Crystal, Symmetry, Theory, Remark, Top optical phonon [cm⁻¹]
Ca3CrO6, P21/c, ML-PBEsol+U, without LO-TO splitting, 723